Surrogate-model predictions

* 4H-SiC, Zr(i) [+2]: ML-r2SCAN migration barrier 2.34 eV
* monoclinic HfO2, interstitial Mn atoms [+4]: surrogate r2SCAN migration energy 2.67 eV
* HfZrO4 (Pc), strontium atom occupying a hafnium site paired with zinc in place of one hafnium atom, an ordered alloy: ML-HSE06 neutral binding energy 1.4 eV
* zinc-blende InP (F-43m), Fe atom at an interstitial site beside a C_P substitution: surrogate HSE06 neutral-state association energy 1.62 eV
* wurtzite ZnO, Li_Zn substitutional defect and Ba occupying one Zn site on neighbouring sites: ML-predicted HSE06 (remark: shallow levels aren't counted) 0/-1 level, VBM-referenced 0.47 eV
* TaC, vacancy-assisted Ag on C sites (with V_C), rock-salt: ML-r2SCAN activation energy for migration 5.87 eV
* Sc2O3, Na_Sc–V_Sc complex with charge -5, bixbyite: surrogate HSE06 migration barrier 2.32 eV
* bixbyite Y2O3, As_int in charge state +1: estimated r2SCAN diffusion barrier 1.02 eV
* rhombohedral LaAlO3, Si substituting for Al as a nearest neighbour of the Mo-on-Al substitution: surrogate HSE06 (remark: shallow levels aren't counted) transition level above valence band (+1/0) 4.82 eV
* hafnon, HfSiO4, single N interstitial adjacent to one Mo atom in place of a host Hf atom: surrogate HSE06 (remark: shallow levels aren't counted) thermodynamic charge transition level (+4/+3) from the valence band 0.93 eV
* rock-salt MgO, Nb-on-Mg substitution paired with the Ni interstitial at nearest-neighbour distance: ML-predicted HSE06 E_B (neutral) 0.69 eV
* silicon, first-neighbour pair formed by a single Be atom replacing Si and P substituting for Si: ML-predicted HSE06 binding energy (positive if they attract) (Be_Si(-2) + P_Si(+1) → Be_Si–P_Si(-1)) 1.13 eV